Estimates from a network trained on simulations for possibly hypothetical materials (not first-principles results).

ML-r2SCAN+rVV10 run on melt-quenched amorphous Zr–Y–Sn–Te (25 at.% Zr, 15 at.% Y, 12 at.% Sn and 48 at.% Te) (remark: a learned potential made the glass) finished: energy of formation ΔE_f = -0.7 eV/atom
ML-r²SCAN run on a-Co–Ta–Si–P (73 at.% Co, 9 at.% Ta, 9 at.% Si and 9 at.% P) (remark: a learned potential made the glass) finished: energy of formation ΔE_f = -0.1 eV/atom